Learned estimates of DFT results for materials that may not exist:

compound, space group, theory, estimated bandgap [eV]
triclinic C21H12ClN3O, P-1, ML-G0W0 with spin-orbit coupling, 3.51
LiBe4N3, P21, ML-HSE06, 4.73